VCrCo2Sn4 in P2_1, monoclinic; ML-DFT (r2SCAN); ρλ along the most favorable axis: 28.0 ×10⁻¹⁶ Ω m²
Rb2GdO3 in C2/m, monoclinic; ML-DFT (r2SCAN); ρλ along the most favorable axis: 35.3 ×10⁻¹⁶ Ω m²
Y2Ag3Zn2 in Cmmm, orthorhombic; ML-DFT (r2SCAN); ρλ along the most favorable axis: 10.7 ×10⁻¹⁶ Ω m²
MgVPd2 in P4/mmm; ML-DFT (r2SCAN); ρλ along the most favorable axis: 16.9 ×10⁻¹⁶ Ω m²
Sn2MgFe2 in Immm, orthorhombic; ML-DFT (r2SCAN); ρλ along the most favorable axis: 16.4 ×10⁻¹⁶ Ω m²
Ba2AgNi3Sb4 in P-4m2, tetragonal; ML-r2SCAN+rVV10; ρλ along the most favorable axis: 15.7 ×10⁻¹⁶ Ω m²
CaGe2AgAu4 in R-3m, rhombohedral; ML-DFT (r2SCAN); ρλ along the most favorable axis: 13.8 ×10⁻¹⁶ Ω m²
Ba2Cu2Mo15 in R-3m, rhombohedral; ML-DFT (r2SCAN); ρλ along the most favorable axis: 15.5 ×10⁻¹⁶ Ω m²